entry: Sn$_4$Pt$_4$Ce$_3$ | ML-estimated lattice component of the thermal conductivity | 2.1 W/(m K)
entry: CdTaP | ML-estimated lattice component of the thermal conductivity | 5.0 W/(m K)